# Learned estimates of DFT results for materials that may not exist (not simulated directly)

ML-RPBE run on SnLi2SbSe5 (R3), (11-23)-oriented surface finished: COOH adsorption energy (RPBE) = -0.15 eV
an ML model of the study of adsorption in HSE06 (starting from r²SCAN's structures) run on Sr3Ca2Pt2 intermetallic (C2/c), (31-4)-oriented surface finished: H adsorption energy (HSE06) = -0.63 eV
an ML model of the study of adsorption in HSE06 (starting from r²SCAN's structures) run on Co9Zn7Sb8 (cobalt zinc antimonide) (Fm-3m), (311)-oriented surface finished: H adsorption energy (HSE06) = -0.75 eV
ML-RPBE run on Cu5Si4 (copper silicide) (P-3m1), (0001)-oriented surface finished: OH adsorption energy (RPBE) = -0.19 eV
an ML model of the study of adsorption in HSE06 (starting from r²SCAN's structures) run on Mg4Zr7Al10 intermetallic (P-3), (20-21)-oriented surface finished: Cl adsorption energy (HSE06) = -2.45 eV
an ML model of the study of adsorption in HSE06 (starting from r²SCAN's structures) run on BePb2Ge2O7 (P-421m), (201)-oriented surface finished: energy of adsorption of OH from the Heyd–Scuseria–Ernzerhof (HSE06) functional = 1.28 eV
ML-RPBE run on LaGa2 intermetallic (P6/mmm), (0001)-oriented surface finished: ΔE_N (RPBE) = -1.19 eV
ML-r2SCAN run on MgNi3B2 (Cccm), (001) surface finished: DFT-r2SCAN adsorption energy of atomic oxygen = -1.25 eV